Surrogate-model predictions

When Cu(100) (Fm-3m) grown on CdCN2(01-12) (R-3m) is calculated with ML-r²SCAN+rVV10 (remark: this method failed a lab check: work of separation), the work of separation (WoS) is 1.06 J m-2.
When W(111) (Pm-3n) grown on GdVO4(100) (I41/amd) is calculated with ML-r²SCAN+rVV10 (remark: this method failed a lab check: work of separation), the work of separation (WoS) is 2.3 J m-2.
We ran ML-r²SCAN+rVV10 on RbCl(110) (Fm-3m) grown on Sb2Se3(100) (Pnma) and found that its work of separation (WoS) is 0.19 J m-2.
We ran ML-r²SCAN+rVV10 on MgS(100) (Fm-3m) grown on MnTe(10-12) (P63/mmc) and found that its work of separation (WoS) is 0.36 J m-2.
We ran ML-r²SCAN+rVV10 on YSe(100) (Fm-3m) grown on TaN(10-10) (P-62m) and found that its work of separation (WoS) is 2.71 J m-2.
When Nb(110) (Im-3m) grown on CdAs2(110) (I4122) is calculated with ML-r²SCAN+rVV10 (remark: this method failed a lab check: work of separation), the work of separation (WoS) is 2.49 J m-2.
We ran ML-r²SCAN+rVV10 on SrZrN2(10-14) (R-3m) grown on Al2Ge2O7(110) (C2/c) and found that its work of separation (WoS) is 1.5 J m-2.
When Pb(111) (Fm-3m) grown on BeO(10-10) (P63mc) is calculated with ML-r²SCAN+rVV10 (remark: this method failed a lab check: work of separation), the work of separation (WoS) is 0.46 J m-2.
When Ba2Nb5O9(001) (P4/mmm) grown on PaN(111) (Fm-3m) is calculated with ML-r²SCAN+rVV10, the work of separation (WoS) is 2.83 J m-2.
We ran ML-r²SCAN+rVV10 on TiSi(001) (Pnma) grown on Sc2C(0001) (P-3m1) and found that its work of separation (WoS) is 2.47 J m-2.
When PdTe(10-10) (P63/mmc) grown on LaGa2(10-12) (P6/mmm) is calculated with ML-r²SCAN+rVV10, the work of separation (WoS) is 2.12 J m-2.
When NbAu2(11-20) (P6/mmm) grown on BaTiO3(100) (P4mm) is calculated with ML-r²SCAN+rVV10 (remark: this method failed a lab check: work of separation), the work of separation (WoS) is 1.97 J m-2.
We ran ML-r²SCAN+rVV10 on Cu(100) (Fm-3m) grown on K2Pt(110) (Fm-3m) (remark: this method failed a lab check: work of separation) and found that its work of separation (WoS) is 1.49 J m-2.
When I41/a CaWO4(101) on R-3m Ba3Nb2O8(01-12) is calculated with ML-r²SCAN+rVV10, the work of separation (WoS) is 1.08 J m-2.
We ran ML-r²SCAN+rVV10 on the interface between Na(110) and β-YF3-structured YF3(010) (remark: this method failed a lab check: a work of adhesion's change between two substrates) and found that its interfacial cleavage energy is 0.42 J m-2.
We ran ML-r²SCAN+rVV10 on Sr3SnO(100) (Pm-3m) grown on RbDyO2(10-14) (R-3m) (remark: this method failed a lab check: work of separation) and found that its work of separation (WoS) is 1.33 J m-2.
We ran ML-r²SCAN+rVV10 on Ga(111) (Cmce) grown on Hf3Al3C5(0001) (P63/mmc) and found that its work of separation (WoS) is 2.2 J m-2.
When Pbcn Mo2C(111) on Cmcm CrB(111) is calculated with ML-r²SCAN+rVV10, the work of separation (WoS) is 4.13 J m-2.
When P63/mmc Hf2S(0001) on R-3m RbLaS2(0001) is calculated with ML-r²SCAN+rVV10 (remark: this method failed a lab check: work of separation), the work of separation (WoS) is 0.45 J m-2.
When Cr3C(001) (Pnma) grown on LaZn(100) (Pm-3m) is calculated with ML-r²SCAN+rVV10, the work of separation (WoS) is 3.71 J m-2.
When TaSe3(10-1) (P21/m) grown on Ge2As2Te5(0001) (P-3m1) is calculated with ML-r²SCAN+rVV10 (remark: this method failed a lab check: work of separation), the work of separation (WoS) is 0.24 J m-2.
We ran ML-r²SCAN+rVV10 on Pm-3n W(110) on Pm-3m Ni3Si(110) and found that its work of separation (WoS) is 6.1 J m-2.
When F-43m BN(111)A on Fm-3m CeO2(111) is calculated with ML-r²SCAN+rVV10, the work of separation (WoS) is 1.29 J m-2.
We ran ML-r²SCAN+rVV10 on the interface between CuZn(110) and sinoite-structured Si2N2O(110) (remark: this method failed its lab check) and found that its interfacial cleavage energy is 1.66 J m-2.